Neither calculated nor measured, every value below is a machine-learned model's estimate of what the named method would find. Some random noise has been added.

The ML-estimated r²SCAN+rVV10 number for the relaxed work of separation (impurity left on the energetically preferred surface) of the Sc(0001)/TaN-terminated ε-TaN-structured TaN(0001) junction incorporating 2.9e14 atoms/cm² of N (remark: this method has passed no lab check, and failed one on pairs that react) is 5.6 J m-2.
Modelling substitutional Sb on the Si site at the junction of PdTe (relaxed from COD 1538227) and SiGe(001) (remark: an idealized interface) with ML-estimated r²SCAN, one finds that the segregation energy per dopant atom is about -0.8 eV.
For the palladium-gold pair (Pd<sub>Si</sub>–Au<sub>Si</sub>) in diamond cubic Si (Fd-3m), ML-estimated HSE06 gives the association energy (neutral defects, positive = bound) as about 0.5 eV.
Checked the ML-estimated HSE06 binding energy of the complex (positive if bound) for neutral pair from neutral constituents for Si on O's site next to interstitial Ta in ceria (CeO2) (Fm-3m) and got about 0.33 eV.
The predicted work of separation after relaxation for Al3Sc(111) bonded to Ti-terminated TiB2(0001) with B at a coverage of 3/4 ML in between (remark: not checked against measurements), using ML-estimated r²SCAN, is 3.0 J m-2.
For the complex binding energy (energy released on pairing) for neutral defects of Au_{i}–C_{i} in zinc-blende SiGe (ordered alloy), ML-estimated HSE06 yields 1.16 eV.
For a system consisting of a single Zr interstitial at the buried interface of Re (hcp)-covered Si(001) (remark: an idealized interface), the ML-estimated r²SCAN best-site segregation energy is about -3.7 eV.
For a vacancy of As next to Ta on Ga's site in CuAu-I ordered InGaAs2 (P-4m2, an ordered alloy), the E_bind for neutral defects (energy released on pairing) at the ML-estimated HSE06 level of theory is about 0.44 eV.
ML-estimated HSE06 sequential binding energy (energy with which the preformed neutral cluster holds one further neutral interstitial) for a vacancy with three Al on neighbouring lattice sites in Si after capturing the W interstitial: 2.81 eV.
Question: For Co-terminated CoSi(111) coated with Sn(100), with O impurities at 3.8e14 cm⁻² at the boundary (remark: this method has passed no lab check, and failed one on pairs that react), what is the relaxed separation work in ML-estimated r²SCAN+rVV10? Answer: 1.5 J m-2.
For the interfacial segregation energy of an interface between Li (bcc) and Si(001) containing one Ni atom in an interstitial position (remark: an idealized interface), ML-estimated r²SCAN yields -1.28 eV.
As for the (Ag_Si–F_O) defect complex in quartz (silicon(IV) oxide) (P3₂21), the binding energy E_b for neutral pair from neutral constituents (> 0 is attractive) with ML-estimated HSE06 comes out at 6.4 eV.
ML-estimated r²SCAN puts the interfacial dopant segregation energy for a single Zr interstitial at the interface between Hf5Ge3 (Mn5Si3 type) and Si(110) (remark: an idealized interface) at -3.03 eV.
The ML-estimated r²SCAN value of the work of adhesion (energy per area to part the interface into relaxed surfaces, leaving the impurity where the energy is lower) for the Cu(111)-on-baddeleyite-structured HfO2(-111) interface carrying Cr at 0.38 monolayer coverage (remark: not checked against measurements) is 1.3 J m-2.
